Machine-learning estimates, not calculations

We ran surrogate r2SCAN+rVV10 on Fm-3m Pt(111) on I4/mmm VNi3(001) and found that its work of separation per unit area is 5.8 J/m². We ran surrogate r2SCAN+rVV10 on a hexagonal NbN(10-12)/cubic ScAl$_3$(110) stack and found that its work of separation per unit area is 3.4 J/m². We ran surrogate r2SCAN+rVV10 on a hexagonal MnAs(10-10)/cubic ScPd$_3$(111) stack and found that its work of separation per unit area is 2.3 J/m². We ran surrogate r2SCAN+rVV10 on a hexagonal LaGa$_2$(10-11)/rhombohedral Bi$_2$Se$_3$(0001) stack (remark: this method failed a lab check: work of separation) and found that its work of separation per unit area is 0.8 J/m². We ran surrogate r2SCAN+rVV10 on a cubic ScPd$_3$(100)/tetragonal CuGaSe$_2$(110) stack (remark: this method failed a lab check: work of separation) and found that its work of separation per unit area is 1.9 J/m². We ran surrogate r2SCAN+rVV10 on a cubic TaN(100)/tetragonal Sr$_4$As$_2$O(001) stack (remark: this method failed a lab check: work of separation) and found that its work of separation per unit area is 0.9 J/m². We ran surrogate r2SCAN+rVV10 on a fcc Cu(100)/monoclinic HfSe$_3$(001) stack (remark: this method failed a lab check: work of separation) and found that its work of separation per unit area is 1.4 J/m². We ran surrogate r2SCAN+rVV10 on a 6H SiC(0001)B/rhombohedral RbSmO$_2$(0001) stack and found that its work of separation per unit area is 0.8 J/m². We ran surrogate r2SCAN+rVV10 on spinel-structured ZnAl$_2$O$_4$(001) covered by NiAl(110) (remark: this method failed a lab check: a work of adhesion's change between two substrates) and found that its interface separation energy is 1.1 J/m². We ran surrogate r2SCAN+rVV10 on an orthorhombic YCrO3(001)/rhombohedral LiCoO2(0001) junction and found that its work of separation per unit area is 0.9 J/m². When Li(110) on TaB(111) (CrB structure) is calculated with surrogate r2SCAN+rVV10 (remark: this method has passed no lab check, and failed one on pairs that react), the interface separation energy is 2.3 J/m². We ran surrogate r2SCAN+rVV10 on a hexagonal NbSe$_2$(0001)/rutile RuO$_2$(101) stack and found that its work of separation per unit area is 0.5 J/m². We ran surrogate r2SCAN+rVV10 on an orthorhombic BaZnF$_4$(010)/orthorhombic ScAlN$_2$(010) [wurtzite (10-10)] stack and found that its work of separation per unit area is 1.1 J/m². When a tetragonal Ta$_2$Ni(110)/orthorhombic TiGe$_2$(010) stack is calculated with surrogate r2SCAN+rVV10, the work of separation per unit area is 4.4 J/m². We ran surrogate r2SCAN+rVV10 on wurtzite-structured GaN(11−20) covered by CoAl(110) (remark: this method failed its lab check) and found that its interface separation energy is 2.1 J/m². When a hexagonal MoC(11-20)/orthorhombic LaGaO$_3$(001) stack is calculated with surrogate r2SCAN+rVV10 (remark: this method failed a lab check: work of separation), the work of separation per unit area is 1.6 J/m². When an orthorhombic ZrSi(001)/cubic RuAl(110) stack is calculated with surrogate r2SCAN+rVV10, the work of separation per unit area is 3.7 J/m². When a tetragonal NbP(101)/CrB-type NiB(111) stack is calculated with surrogate r2SCAN+rVV10, the work of separation per unit area is 2.8 J/m². When a fcc Au(110)/hexagonal NbSi$_2$(0001) stack is calculated with surrogate r2SCAN+rVV10, the work of separation per unit area is 3 J/m². We ran surrogate r2SCAN+rVV10 on Fm-3m NdTe(100) on Fd-3m LaRh2(110) and found that its work of separation per unit area is 2.1 J/m². We ran surrogate r2SCAN+rVV10 on Fm-3m Au(110) on P4mm PbTiO3(210) (remark: this method failed a lab check: work of separation) and found that its work of separation per unit area is 1 J/m². When a trigonal AgScSe$_2$(0001)/cubic GaAs(111)B stack is calculated with surrogate r2SCAN+rVV10, the work of separation per unit area is 1.3 J/m². We ran surrogate r2SCAN+rVV10 on a monoclinic BiO$_2$(111)/cubic NaCl(100) stack and found that its work of separation per unit area is 0.4 J/m². We ran surrogate r2SCAN+rVV10 on a tetragonal AgAlSe$_2$(110)/cubic SrS(100) stack and found that its work of separation per unit area is 0.6 J/m².